| Compound | Space group | Theory | Bulk elastic modulus [GPa] |
|---|---|---|---|
| K4BrCl3 | Im-3m | ML-r²SCAN+rVV10 | 20 |
| AsMg₃P | P3m1 | ML-r²SCAN+rVV10 | 60 |